* Ni3Fe2Hf3Ge (space group P63/mmc): ML-r²SCAN ⟨ε2^inter⟩ (800–2500 nm) 45.9
* Ag2V3W3 (space group R32): ML-r²SCAN ⟨ε2^inter⟩ (800–2500 nm) 58.3